Ba₂Au₃Sn₄Sb (P4̄m2) by ML-DFT-r2SCAN → imaginary dielectric function ε_2 (interband only) at 0.75 eV 44.8
NdOs₂C₂ (Fddd) by ML-DFT-r2SCAN → imaginary dielectric function ε_2 (interband only) at 0.75 eV 23.8
HfCo₄Zn (F4̄3m) by ML-DFT-r2SCAN → imaginary dielectric function ε_2 (interband only) at 0.75 eV 60
YAu₂Sb₂ (Cmcm) by ML-DFT-r2SCAN → imaginary dielectric function ε_2 (interband only) at 0.75 eV 42.1
Ba₂Pd₃Ga (Cmcm) by ML-DFT-r2SCAN → imaginary dielectric function ε_2 (interband only) at 0.75 eV 32.7
La₄Se₃ (R3̄m) by ML-r²SCAN+rVV10 → imaginary dielectric function ε_2 (interband only) at 0.75 eV 44.9
Co₂TiGa (P1̄) by ML-DFT-r2SCAN → imaginary dielectric function ε_2 (interband only) at 0.75 eV 21.2
YTaGe (P4/nmm) by ML-DFT-r2SCAN → imaginary dielectric function ε_2 (interband only) at 0.75 eV 16.1
Mg3TaN4 (P4/mmm) by ML-DFT-r2SCAN → imaginary dielectric function ε_2 (interband only) at 0.75 eV 8.2
Sc2TiIn15Pt6 (P4/mmm) by ML-DFT-r2SCAN → imaginary dielectric function ε_2 (interband only) at 0.75 eV 45.2
Ti₅Ir₁₀W₃C₁₅ (P6/mmm) by ML-DFT-r2SCAN → imaginary dielectric function ε_2 (interband only) at 0.75 eV 36.5
Ra₂LaReSe₆ (Fm3̄m) by ML-DFT-r2SCAN → imaginary dielectric function ε_2 (interband only) at 0.75 eV 1.96